Estimated by a model fitted to DFT

At the ML-HSE06 level, a manganese–magnesium defect pair (Mn_i–Mg_Zn) in zinc blende ZnSe (F-43m, #216) shows a binding energy (positive if they attract) (Mg_Zn(0) + Mn_i(+3) → Mg_Zn–Mn_i(+3)) of 0.09 eV.

According to ML-HSE06, a nitrogen–arsenic defect pair (N_i–As_N) in wurtzite AlN (P6_3mc, #186) has a binding energy (positive if they attract) (As_N(0) + N_i(+1) → As_N–N_i(+1)) of 0.78 eV.

According to ML-estimated HSE06, a hydrogen–silicon defect pair (H_i–Si_Zn) in InGaZnO4 (P2/m, #10) (ordered alloy structure) has a binding energy (positive if they attract) (Si_Zn(+2) + H_i(+1) → Si_Zn–H_i(+3)) of -0.52 eV.

According to ML-HSE06, a nitrogen–beryllium defect pair (N_F–Be_Ca) in alpha-CaF2 has a binding energy (positive if they attract) (between neutral defects) of 1.34 eV.

At the ML-estimated HSE06 level, Au on Si's site next to vanadium (V, which isn't a vacancy) on Si's site in zinc-blende SiGe (F-43m) (an ordered alloy) shows a binding energy (positive if they attract) (Au_Si(-1) + vanadium_Si(0) → Au_Si–vanadium_Si(-1)) of 0.35 eV.

At the estimated HSE06 level, Re on Si's site next to Zn on Si's site in HfSiO4 (I41/amd) shows a binding energy (positive if they attract) (Re_Si(+2) + Zn_Si(-2) → Re_Si–Zn_Si(0)) of 1.4 eV.

According to ML-estimated HSE06, P on Zn's site next to interstitial Fe in wurtzite ZnO (P63mc) has a binding energy (positive if they attract) (between neutral defects) of 0.68 eV.

At the ML-estimated HSE06 level, an interstitial vanadium atom paired with an indium substitutional in c-Si shows a binding energy (positive if they attract) (between neutral defects) of 1.54 eV.

At the ML-estimated HSE06 level, N on O's site next to Sb on Cu's site in Cu2O (Pn-3m) shows a binding energy (positive if they attract) (N_O(-1) + Sb_Cu(+2) → N_O–Sb_Cu(+1)) of 1.87 eV.

At the estimated HSE06 level, a lithium–phosphorus defect pair (Li_i–P_Si) in α-quartz SiO2 shows a binding energy (positive if they attract) (P_Si(+1) + Li_i(+1) → P_Si–Li_i(+2)) of -1.33 eV.

According to ML-estimated HSE06, a vacancy–fluorine defect pair (V_Zn–F_S) in cubic ZnS has a binding energy (positive if they attract) (F_S(+1) + v_Zn(-2) → F_S–v_Zn(-1)) of 1.81 eV.

At the ML-HSE06 level, a tellurium–copper defect pair (Te_Si–Cu_Si) in 4H-SiC shows a binding energy (positive if they attract) (Cu_Si(-2) + Te_Si(+1) → Cu_Si–Te_Si(-1)) of 2.24 eV.

According to estimated HSE06, a lithium–lithium defect pair (Li_i–Li_i) in Ge-I has a binding energy (positive if they attract) (between neutral defects) of 0 eV.

According to ML-estimated HSE06, a phosphorus–niobium defect pair (P_O–Nb_Hf) in m-HfO2 has a binding energy (positive if they attract) (Nb_Hf(+1) + P_O(-1) → Nb_Hf–P_O(0)) of 0.91 eV.

According to ML-HSE06, Li on Ga's site next to Si on As's site in zinc-blende GaAs (F-43m) has a binding energy (positive if they attract) (Fermi level at the valence band's top) of 0.67 eV.

At the ML-estimated HSE06 level, a hydrogen–zinc defect pair (H_i–Zn_Hf) in ordered Hf0.5Zr0.5O2 (Pc, #7) (ordered alloy structure) shows a binding energy (positive if they attract) (between neutral defects) of 4.97 eV.

At the ML-estimated HSE06 level, a hydrogen–scandium defect pair (H_i–Sc_La) in A-La2O3 shows a binding energy (positive if they attract) (Sc_La(0) + H_i(+1) → Sc_La–H_i(+1)) of 0.43 eV.

At the ML-predicted HSE06 level, In on Sn's site next to interstitial Cr in α-SnO (P4/nmm) shows a binding energy (positive if they attract) (In_Sn(-1) + Cr_i(+2) → In_Sn–Cr_i(+1)) of 0.74 eV.

According to estimated HSE06, a scandium–nitrogen defect pair (Sc_Ti–N_O) in rutile TiO2 has a binding energy (positive if they attract) (N_O(+4) + Sc_Ti(-1) → N_O–Sc_Ti(+3)) of 0.24 eV.

According to estimated HSE06, a vacancy–hafnium defect pair (V_As–Hf_B) in c-BAs has a binding energy (positive if they attract) (Hf_B(+1) + v_As(-1) → Hf_B–v_As(0)) of 2.42 eV.

According to estimated HSE06, a tantalum–calcium defect pair (Ta_W–Ca_W) in 2H-WSe2 has a binding energy (positive if they attract) (Fermi level at the conduction band's bottom) of -1.23 eV.

At the ML-HSE06 level, interstitial Co next to interstitial Fe in h-BN (P63/mmc) shows a binding energy (positive if they attract) (Co_i(+2) + Fe_i(+1) → Co_i–Fe_i(+3)) of -1.38 eV.

According to estimated HSE06, a silicon–calcium defect pair (Si_W–Ca_W) in 2H-WS2 has a binding energy (positive if they attract) (Ca_W(0) + Si_W(0) → Ca_W–Si_W(0)) of 1.14 eV.

At the surrogate HSE06 level, a magnesium–beryllium defect pair (Mg_Ge–Be_Ge) in α-quartz GeO2 shows a binding energy (positive if they attract) (Fermi level at the host's own trapped hole's level) of 1.42 eV.